TiBMnAu (space group P4mm) by ML-r2SCAN -> spin polarization at the Fermi level -8 %